1. Al0.25Ga0.75Sb/ZnTe heterostructure on InAs(001): ML-HSE06 with spin–orbit coupling (remark: this method failed a lab check) hole barrier from the first layer into the second 0.67 eV
2. Dy1 Pt3 Si2 in C2/m, no. 12: ML-r²SCAN formation energy -1.11 eV/atom
3. melt-quenched amorphous 73.6SiO2–9.9B2O3–16.5ZrO2 (mol%): ML-r²SCAN+rVV10 (remark: a learned potential made the glass) Young's modulus 57 GPa
4. C4 Sr1 Y3 in I4/mmm, no. 139, (100)-oriented surface: an ML model of the study of adsorption in HSE06+D4 (starting from r²SCAN's structures) adsorption energy of F by HSE06+D4 -2.99 eV
5. SiTeO5 in P21/c: ML-r²SCAN+rVV10 bulk modulus 103 GPa
6. R-3m NaN3(01-12) on Fm-3m MgS(100): ML-r²SCAN+rVV10 (remark: this method failed a lab check) work of separation 0.37 J/m²
7. Lu15 Nd1 O24 in C2, no. 5: ML-HSE (remark: 4f levels left out) predicted band gap 5.38 eV
8. In0.375Ga0.625As0.5P0.5/MgS on In0.75Al0.25As(001): ML-HSE06 with spin–orbit coupling (remark: this method failed a lab check) hole barrier from the first layer into the second 2.13 eV
9. β-AlGaO3/β-Al0.75In0.25GaO3 heterostructure on β-Al0.25Ga1.75O3(−201): an ML model of a dielectric-dependent hybrid with spin–orbit coupling (remark: this method failed a lab check) hole barrier from the first layer into the second -0.26 eV
10. Li2AsO2N in Cmc21: ML-r²SCAN+rVV10 bulk modulus 83 GPa
11. B1 La3 O3 Te3 in P-1, no. 2: ML-r²SCAN static dielectric constant 17.6
12. Pu3S6Cl7 in P63: ML-HSE predicted band gap 2.18 eV